A fitted model's guesses for materials that may not exist:

crystal; symmetry; method; remark; result
non-crystalline La0.5Zr0.44Y0.06O1.72; -; ML-DFT (r2SCAN); a learned potential made the glass; static dielectric constant 24.5
Sr7Ca14La4CoAu7; R3m; ML-r²SCAN, quasi-harmonic to first order; -; mean linear thermal expansion at 300 K by r2SCAN 16.0 10⁻⁶/K